Neural-network predictions

* NaBe₃GaSi₆S₁₃ [P1, #1]: ML-DFT-HSE06 predicted band gap 3.07 eV
* amorphous Zr₂₈.₃Hf₉.₉O₃₂.₈N₂₉.₁: ML-DFT-r2SCAN (remark: a learned potential made the glass) static dielectric constant 28.5
* Fe in Ir at 900 K: ML-DFT-r2SCAN free energy of segregation to grain boundaries -0.15 eV
* Mg₁₅Bi [P6̄m2, #187]: ML-DFT-r2SCAN plasma frequency 4.78 eV
* Y₂Te₃ [R3̄m, #166], neutral tellurium vacancy (VTe), Te-rich: ML-r2SCAN+rVV10 formation energy 3.75 eV
* amorphous Sb22Ge27S51: an ML model of a learned potential density 3.84 g/cm³
* SnNb₂O₆ [Pnma, #62]: ML-r2SCAN+U hole mass 2.62 m_e
* crystalline W3TiN4 on amorphous Al2O3 with 2 O/nm² between them: ML-DFT-r2SCAN (remark: a learned potential made the glass) unrelaxed work of separation 2.77 J/m²
* WNi₃P₄ [P6̄m2, #187], (0001) facet: ML-DFT-r2SCAN work function 5.00 eV
* hexagonal titanium diboride (0001)/rhombohedral RbSmSe₂(101̄4) contact: ML-r2SCAN+rVV10 with HSE06 band edges (remark: this method failed a lab check; 4f levels left out) electron barrier 0.42 eV
* rhombohedral sodium bismuthate (0001)/monoclinic bismuth vanadate (110) interface: ML-r2SCAN+rVV10 with HSE06 band edges valence offset (film less substrate) -1.44 eV
* Sr₃Ca₃Se₄S₂ [Pmm2, #25]: ML-DFT-r2SCAN mean lattice thermal conductivity with one isotope of each element at 300 K by the Boltzmann equation in r2SCAN 6.6 W/(m K)
* Li3YI6 [C2]: ML-DFT-r2SCAN electronic permittivity 3.92
* hexagonal La₁₀Si₈O₃(101̄0)/cubic scandium oxide (100) contact: ML-r2SCAN+rVV10 with HSE06 band edges (remark: this method failed a lab check) electron barrier 1.11 eV
* RbK₂P [Pmmn, #59]: ML-r2SCAN+rVV10 mean electron effective mass 0.201 m_e
* amorphous Sn₁₉.₃Ge₁₄O₆₆.₇: ML-r2SCAN+rVV10 (remark: a learned potential made the glass) Young's modulus 96 GPa